# Machine-learning estimates for known or invented materials (not calculations)

crystal & space group & functional & estimated band gap [eV] \\
\hline
SeSiS$_3$ & P2$_1$/c, no. 14 & ML-G0W0 with spin-orbit coupling & 3.54 \\
Au$_3$InS$_4$O$_{12}$ & P$\bar{1}$, no. 2 & ML-G0W0 with spin-orbit coupling & 3.94 \\
FeCrMnTiBa$_2$O$_9$ & C2, no. 5 & ML-HSE06 & 2.63 \\
BiMg$_2$SbO$_6$ & Fm$\bar{3}$m, no. 225 & ML-GW (G0W0@r2SCAN) & 4.30 \\
Sn$_2$CaScLa & I$\bar{4}$m2, no. 119 & ML-HSE06 & 0.00 \\
ScLaCaO$_4$ & P321, no. 150 & ML-HSE06 & 5.33 \\
C$_9$H$_7$Cl$_2$NO & P$\bar{1}$, no. 2 & ML-HSE06 & 3.89 \\
Sr2MnAlW2O10 & Fm-3m & ML-HSE06 & 0.79 \\
Nb$_3$YS$_6$ & P6$_3$/mcm, no. 193 & ML-HSE06+D3 & 0.83 \\
Ga$_2$Te$_3$ & Imm2, no. 44 & ML-DD-r2SCANH with spin-orbit coupling & 1.07 \\
MgO$_3$ & I23, no. 197 & ML-HSE06 & 4.97 \\
ZnRb$_2$CsCl$_5$ & I4/mcm, no. 140 & ML-HSE06 & 5.75 \\
Bi$_{12}$AlY$_3$O$_{24}$ & R32, no. 155 & ML-DD-r2SCANH with spin-orbit coupling & 3.56 \\
Rb2KYBr6 & P21/c & ML-HSE06 & 5.83 \\
SnHg$_3$Pd$_8$Se$_{12}$ & P1, no. 1 & ML-GW (G0W0@r2SCAN) & 0.44 \\
In2GaF5 & C2/c & ML-HSE06 & 2.82 \\
NiNb$_2$S$_6$ & C2/m, no. 12 & ML-HSE06 & 0.00 \\
Bi$_4$Ag$_3$O$_{12}$ & R$\bar{3}$, no. 148 & ML-HSE06 & 0.00 \\
Sn12H8F2P2 & P21/c & ML-HSE06 & 1.06 \\
Gd2GaAsSe3 & P3m1 & ML-HSE06+D3 & 0.70 \\
Mo$_2$CoBa$_2$O$_9$ & P2$_1$/m, no. 11 & ML-HSE06 & 3.92 \\
AuSc$_3$O$_6$ & P$\bar{1}$, no. 2 & ML-HSE06 & 3.58 \\
Al$_4$BaMg$_3$Si$_4$C$_9$ & Cmcm, no. 63 & ML-DD-r2SCANH & 2.57 \\
AlRuFeNb & F$\bar{4}$3m, no. 216 & ML-HSE06 & 0.77 \\